formula	space group	theory	color coordinate L*
hexagonal WAs	P6̄m2, hexagonal	ML-r2SCAN	73.2
rhombohedral BaAu₂In	R3̄m, rhombohedral	ML-r2SCAN	80.1
monoclinic Y₄HfN₅	C2/m, monoclinic	ML-r2SCAN	41.1
monoclinic Sr₆Zn₄Ga₃Sn₃Ge₂	Cc, monoclinic	ML-r2SCAN	77.9
TbPd5Sb	P4/mmm	ML-r2SCAN	81.4
La4NbGaGe4	C2/m	ML-r2SCAN	74.8
Y8Bi3PTe4	P3m1	ML-r2SCAN+rVV10	62.9
tetragonal Hf₂TiVN	P4/mmm, tetragonal	ML-r2SCAN	76.8
trigonal Sn₄Ir₃C₅	P312, trigonal	ML-r2SCAN	71.3
orthorhombic Mo₄Fe₃Si₅	Amm2, orthorhombic	ML-r2SCAN	77.0
TiAlSi	Fdd2	ML-r2SCAN	75.8
CaCu12	I4/mmm	ML-r2SCAN	83.2
hexagonal Y₂CoIn₃	P6₃/mmc, hexagonal	ML-r2SCAN	77.3
tetragonal HfMg₂H₄	I4₁/a, tetragonal	ML-r2SCAN	72.9
monoclinic Y₄Zr₃Ni₂	P2/m, monoclinic	ML-r2SCAN	78.9
triclinic Sc₅ZrAu₄	P1, triclinic	ML-r2SCAN	74.4
tetragonal Ti₄PdBi₂	I4/mcm, tetragonal	ML-r2SCAN	75.0
rhombohedral Li₄Cu₂Ni₆Bi₆Pt₃	R3̄m, rhombohedral	ML-r2SCAN	75.8
monoclinic La₈Al₃Co₉Ge₁₂	C2/m, monoclinic	ML-r2SCAN	74.1
rhombohedral CaLa₂Pt₂In₇	R3̄m, rhombohedral	ML-r2SCAN	80.6
monoclinic Sn₆PdTe₃Se₂	C2/m, monoclinic	ML-r2SCAN+rVV10	84.4
hexagonal Y₃Mg₃Ir₂Zn	P6̄2m, hexagonal	ML-r2SCAN	81.6
Ti2TaMgC	P4/mmm	ML-r2SCAN	76.3
Ca3In2Pt9	Pmmm	ML-r2SCAN	81.8
orthorhombic NbRuZn	Cmcm, orthorhombic	ML-r2SCAN	77.9
Ti3NbCu5Ni12Pt12	P4/mmm	ML-r2SCAN	83.8
tetragonal MgAl₂Ga₃Pd₆	P4₂/mcm, tetragonal	ML-r2SCAN	73.3
tetragonal Y₅Al₃C₄	P4/mbm, tetragonal	ML-r2SCAN	70.9
tetragonal BaMgZrSn₂Sb₃	I4/mmm, tetragonal	ML-r2SCAN+rVV10	74.5
tetragonal Ti₂PdSn	I4/mmm, tetragonal	ML-r2SCAN	75.0
orthorhombic MnRuPt	Cmcm, orthorhombic	ML-r2SCAN	84.2
AuSb2S2	P21/m	ML-r2SCAN+rVV10	69.1